Output of a DFT surrogate for known or invented materials (not first-principles results)

When R-3m KHoS$_2$(0001) deposited on R-3m RbLaO$_2$(10-11) is calculated with ML-r²SCAN+rVV10 with HSE06 band edges (remark: 4f levels left out), the valence band step from RbLaO$_2$ to KHoS$_2$ is 0.93 eV.
We ran ML-r2SCAN meta-GGA on lanthanum ruthenium phosphide (LaRuP) [I4$_1$md] and found that its free-carrier plasma frequency is 2.35 eV.
We ran an ML model of a dielectric-dependent hybrid + SOC on Na0.5Ag0.5NbO3/SrSnO3 on PbZr0.5Ge0.5O3(001) (remark: this method failed a lab check) and found that its conduction band step from Na$_{0.5}$Ag$_{0.5}$NbO$_3$ to SrSnO$_3$ is 0.55 eV.
We ran ML-HSE06 hybrid DFT on potassium rubidium nickel oxide (K$_2$Rb$_3$Ni$_5$O$_{10}$) [P2/c] and found that its estimated E$_g$ is 2.31 eV.
We ran ML-r2SCAN meta-GGA on the interface between Nb$_3$Pt and amorphous ZrO$_2$, with 4.5 O/nm² at the interface (remark: a learned potential made the glass) and found that its unrelaxed work of adhesion is 3.60 J/m².
We ran ML-r2SCAN meta-GGA on Pt7InGe2Bi2 [I4/mmm] and found that its B$_0$ is 130 GPa.
We ran ML-r²SCAN+rVV10 with HSE06 band edges on 1L GaTe/1T-TaSe$_2$ (remark: this method failed a lab check) and found that its electron barrier height is 1.27 eV.
We ran ML-r2SCAN meta-GGA on the Sr-Mg-Zn-Sn compound SrMgZn$_2$Sn$_2$ [P-3m1] and found that its modulus of rigidity (G) is 23.9 GPa.
We ran ML-r2SCAN meta-GGA on Al with F in solid solution (450 K) and found that its grain boundary segregation free energy is -0.78 eV.
When lutetium zinc selenide (Lu$_2$Zn$_2$Se$_5$) [Imm2] is calculated with ML-r2SCAN meta-GGA, the static dielectric constant is 12.4.
When the La-Zn-Al compound La$_4$ZnAl$_2$ [R-3m] is calculated with ML-r2SCAN meta-GGA, the bulk resistivity at room temperature is 143 micro-ohm cm.
When Zn$_4$In$_2$Sb$_3$Pd$_{27}$ [Cm] is calculated with ML-r2SCAN meta-GGA, the free-carrier plasma frequency is 3.17 eV.
When a-Ge$_{47}$Sb$_{11}$Te$_8$Se$_{34}$ is calculated with ML-r²SCAN+D3 (remark: a learned potential made the glass), the estimated electronic gap not counting tail states is 1.19 eV.
We ran ML-RPBE on the (10-10) surface plane of actinium beryllium silicide (AcBeSi) [P6$_3$/mmc] and found that its RPBE-calculated adsorption energy E$_{ads}$ for OH is -1.97 eV.
When AgYS2 [Fm-3m] is calculated with ML-r²SCAN+rVV10, the estimated E$_g$ is 1.67 eV.
We ran ML-r²SCAN+rVV10 on CsLiThTe3 [Cmcm] and found that its B$_0$ is 21.8 GPa.
When a dilute Pt dopant in β-wolfram is calculated with ML-r2SCAN meta-GGA, the enthalpy of dissolution of the solute from its elemental form is -0.06 eV.
We ran ML-HSE06 hybrid DFT on potassium copper manganese fluoride (K$_3$Cu$_2$MnF$_9$) [P4/mmm] and found that its estimated E$_g$ is 2.06 eV.
When the Mg–Zn antisite pair in magnesium zinc oxide (MgZnO$_2$) [Pnma] (charge: 0) is calculated with ML-r2SCAN meta-GGA, the defect formation energy E$_{form}$ of a closely spaced antisite pair is 0.02 eV.
When the La-Co-Ni compound La$_4$Co$_3$Ni [Pmm2] is calculated with ML-r2SCAN meta-GGA, the estimated E$_g$ is 0.00 eV.
We ran ML-r²SCAN+rVV10 on sodium zinc indium sulfide (NaZn$_2$InS$_4$) [P2$_1$] and found that its estimated E$_g$ is 2.32 eV.
We ran ML-r2SCAN meta-GGA on Re3Al on amorphous SiO2 (remark: a learned potential made the glass) and found that its unrelaxed work of adhesion is 1.14 J/m².
When YbMnF5 [C2/c] is calculated with ML-r²SCAN+U, the m$_h$* is 6.4 m_e.
When an oxygen vacancy defect in MgGa$_2$SiO$_6$ [Cmcm] is calculated with ML-r²SCAN with HSE06 band edges (remark: further charges may be stable), the (-1/0) thermodynamic transition level above the valence band edge is 5.25 eV.